Surrogate-model predictions

* 3C-SiC [F-43m], Zn in place of one Si atom paired with a Cr interstitial: estimated HSE06 complex binding energy, Zn_Si(-1) + Cr_i(+2) → Zn_Si–Cr_i(+1) 2.88 eV
* wurtzite GaN, N vacancy beside a Cl atom occupying a N site: ML-predicted HSE06 (remark: shallow levels aren't counted) +3/+2 level relative to the VBM 1.97 eV
* monoclinic HfO2, 1NN complex of P occupying one O site with Ti occupying one Hf site: ML-HSE06 binding energy at E_F = the host's own trapped hole's level 0.93 eV